The numbers that follow are not calculations or measurements: all are machine-learned estimates of what the specified method would give. Some random noise has been added.

For the Bi_Si substitutional defect at the interface of Si(001) with an overlayer of EuSi2 (ThSi2 type) (remark: an idealized interface), estimated r2SCAN gives the segregation energy per atom (most stable interface position minus a position inside the semiconductor) as -1.93 eV.
The estimated r2SCAN value of the relaxed separation work for the AgMg(110)/N-terminated ε-Fe2N-structured Ta2N(11-21) interface with 5.9e14 atoms/cm² of aluminum (remark: not checked against measurements) is 1.5 J m⁻².
Estimated r2SCAN puts the bulk-to-interface segregation energy for the antimony-on-Si substitution at the interface between amorphous Y0.8Al0.2O1.5 and Si(001) (remark: an idealized interface; a learned potential made the glass) at about 0.3 eV.
Estimated E_bind (positive means attraction) for neutral pair from neutral constituents for a Sc–Zn defect pair (ScSi–ZnSi) in zinc-blende Si0.5Ge0.5 (F-43m, #216, ordered mixed crystal) (estimated HSE06): 0.6 eV.
Note on the In_Ge substitutional defect at the TaSi2 (CrSi2 type)/Ge(110) interface (remark: an idealized interface): dopant segregation energy (positive if the dopant prefers the semiconductor interior to every interface site) with estimated r2SCAN is about -0.87 eV.
As for the Sn(100)/Al2O3(100) (β-gallia type) junction incorporating hydrogen at 13.3 atoms per nm² (remark: this method failed a lab check: a work of adhesion's change between two substrates), the film-substrate work of separation (including relaxation, with the impurity remaining on the surface where it is more stable) with estimated r2SCAN+rVV10 comes out at about 0.4 J m⁻².
The estimated HSE06 number for the E_bind (neutral pair from neutral constituents, > 0 is attractive) of a Mn interstitial defect paired with a Sn-on-Ge substitution in zinc-blende SiGe (long-range-ordered alloy) is 0.23 eV.
For Pd(001) deposited over carbon at a dose of 8.3e14 cm^-2 on rock salt-structured NbN(001) (remark: not checked against measurements), we find the estimated r2SCAN separation energy per unit area (after relaxation, impurity kept on the side that minimizes the energy) to be about 1.1 J m⁻².
For substitutional sulfur at the interface of Si(001) with an overlayer of amorphous TaYO4 (remark: an idealized interface; a learned potential made the glass), estimated r2SCAN gives the minimum segregation energy (interface minus semiconductor interior, at the most favourable site) as -1.50 eV.
Q: What is the estimated HSE06 binding energy of the complex (neutral defects, > 0 is attractive) for a complex of a substitutional strontium dopant and interstitial silver in diamond-cubic germanium (Fd-3m)? A: 2.29 eV.
With the estimated HSE06 functional, the E_b (> 0 is attractive) for neutral pair from neutral constituents for a pair made of a Br-on-Si substitution and an interstitial Fe atom in zinc-blende Si0.5Ge0.5 (long-range-ordered alloy) works out to about 1.3 eV.
With the estimated r2SCAN functional, the dopant segregation energy (positive if the dopant prefers the semiconductor interior to every interface site) for an interstitial vanadium atom at the interface between WGe2 and Si(001) (remark: an idealized interface) works out to about -1.6 eV.
Next is a boron dopant on a gallium site paired with a fluorine dopant on an antimony site (B_Ga–F_Sb) in gallium antimonide-I, where estimated HSE06 puts the complex binding energy for neutral pair from neutral constituents (energy cost of separating the pair) at 0.1 eV.
Note on diamond cubic elemental silicon containing manganese at an interstitial site attached to a vacancy decorated with four Bi on adjacent substitutional sites (remark: all defects neutral): binding energy of the added interstitial with estimated HSE06 is 0.8 eV.
Result for Ge on C's site next to interstitial F in C (Fd-3m), estimated HSE06 level, E_bind (neutral pair from neutral constituents, energy released on pairing): 1.47 eV.
The estimated HSE06 attachment energy (one extra neutral interstitial joining a neutral cluster, positive if bound) for the defect in diamond cubic Si (Fd-3m) made by adding palladium at an interstitial site to a monovacancy with one Sn substituted in its first shell is about 2.9 eV.
